crystal, space group, system, method, remark, result
Hf-Nb-Pt compound HfNbPt, No. 129, "single Nb ↔ Hf site swap, charge: 0", ML-DFT-r2SCAN, -, energy cost of swapping two nearby atoms 0.65 eV
sodium cadmium aluminum arsenide NaCdAlAs2, No. 36, temperature: 300, ML-r2SCAN+rVV10, -, "κ_L (avg., isotopically pure, 300 K, r2SCAN-BTE) 1.56 W m-1 K-1"
Sn2O(CN2) (tin(II) oxide carbodiimide), No. 56, T = 300 K, ML-DFT-r2SCAN, -, lattice thermal conductivity κ_pure of isotopically pure material 1.77 W m-1 K-1
amorphous B52Si24Ga13Sn11 oxide, -, -, ML-r2SCAN+rVV10, a learned potential made the glass, density ρ 2.83 g/cm3
Co4As2H8O3, Pmmm, "neutral H vacancy, H-rich", ML-r2SCAN+rVV10, -, formation energy 0.62 eV
Cd1 P4 Si2 Zn1, No. 82, Ge_Cd center, ML-DFT-HSE06, further charges may be stable, transition level ε(1+/0) measured from the VBM 1.42 eV
MnPt on amorphous Al2O3 with 4.5 O/nm² between them, -, -, ML-DFT-r2SCAN, a learned potential made the glass, W_sep (unrelaxed) 2.34 J/m2
IrSn/HfSiO4 interface, -, -, ML-DFT-r2SCAN, a learned potential made the glass; this method failed a lab check, effective metal work function 4.56 eV
rubidium tungsten fluoride Rb2WF6, No. 164, "(0001)-oriented surface, from the bulk band edges", ML-DFT-HSE06, -, ionization potential 4.49 eV
Mg2Si2As3P, C2, Ge on As's site, "an ML model of the study of a defect (r2SCAN, against HSE06's band edges)", further charges may be stable, "defect formation energy (DFE) with E_F at the center of the band gap, under defect-favoring growth conditions 1.39 eV"
K2Mg5As4, Cmcm, -, ML-DFT-r2SCAN, -, estimated electronic band gap 1.67 eV
Br12 Fr5 Li1 Nb2 Se4, No. 2, -, ML-DFT-HSE06, -, estimated electronic band gap 2.21 eV
B2O3/AlGaAs2 heterojunction, -, -, ML-r2SCAN with hybrid band edges, a learned potential made the glass; this method failed a lab check, barrier height for electrons going from AlGaAs2 to B2O3 3.38 eV
TlRaIO6, P312, "neutral I vacancy, I-rich", ML-DFT-r2SCAN, -, formation energy 8.16 eV
TiWAlC, P-3m1, -, ML-DFT-r2SCAN, -, bulk resistivity at room temperature 21.5 μΩ-cm
Al10 Fe7 Ir3 Pt3 Ti6, No. 123, -, ML-DFT-r2SCAN, -, formation energy per atom -0.70 eV/atom
Ti6CS2, C2/m, (11-1) surface, ML-r2SCAN+rVV10, -, electron work function 3.60 eV
ZnS(110) (F-43m)/AgScSe2(0001) (P-3m1), -, -, ML-r2SCAN+rVV10 with HSE06 band edges, -, barrier height for holes going from ZnS to AgScSe2 -1.74 eV
In(101) on a Cu2O(111) (cuprite type) substrate, -, -, ML-r2SCAN+rVV10 with HSE06 band edges, -, n-type SBH 0.85 eV
W-Ir-Ga compound W2Ir9Ga, No. 123, -, ML-DFT-r2SCAN, -, estimated electronic band gap 0.00 eV
NiPdGe2, Pmc21, -, ML-DFT-r2SCAN, -, bulk modulus 141 GPa
Si0.91Na0.09O1.865 glass, -, -, ML-r2SCAN+rVV10, a learned potential made the glass, elastic modulus (E) 66 GPa
CdCu2As2, I4/mmm, -, ML-DFT-r2SCAN, without LO-TO splitting, highest phonon wavenumber at q = 0 (without LO–TO splitting) 220 cm⁻¹
Ru1 Sc3 Sn2 Sr1 Y1, No. 62, -, ML-DFT-r2SCAN, -, estimated electronic band gap 0.00 eV
Al0.1875Ga0.8125N/In0.1875Al0.5Ga0.3125N interface on GaN(10−10), -, -, ML-HSE06+SOC, this method failed a lab check, barrier height for holes going from Al0.1875Ga0.8125N to In0.1875Al0.5Ga0.3125N 0.03 eV
Ag1 As4 Ga1 Si2, No. 121, (102)-oriented surface, ML-r2SCAN+rVV10, -, ionization potential 5.08 eV
InP/Al0.25Ga0.75As0.8125P0.1875 interface on In0.375Ga0.625As(001), -, -, ML-HSE06+SOC, this method failed a lab check, barrier height for holes going from InP to Al0.25Ga0.75As0.8125P0.1875 -0.35 eV
PdSn4 on Si(110), -, -, ML-DFT-r2SCAN, -, interfacial energy γ 0.64 J/m2
InP/Cd0.375Mg0.625S0.4375Se0.5625 interface on InP(001), -, -, ML-HSE06+SOC, this method failed a lab check, barrier height for electrons going from InP to Cd0.375Mg0.625S0.4375Se0.5625 0.36 eV
magnesium palladium platinum oxide MgPd2PtO6, No. 65, -, ML-DFT-r2SCAN, -, shear modulus G 68 GPa
In0.125Ga0.875As/In0.625Ga0.375As interface on InP(001), -, -, ML-HSE06+SOC, this method failed a lab check, barrier height for electrons going from In0.125Ga0.875As to In0.625Ga0.375As -0.19 eV
Al1 Cu1 Se1 Te1, No. 9, -, ML-r2SCAN+rVV10, -, "κ_L (avg., isotopically pure, 300 K, r2SCAN-BTE) 7.3 W m-1 K-1"